Cu$_6$Cs$_4$S$_5$ (P31m, trigonal) was studied in ML-r2SCAN+rVV10 and r2SCAN, where its band center of the strongest IR absorption equals 349 cm^-1.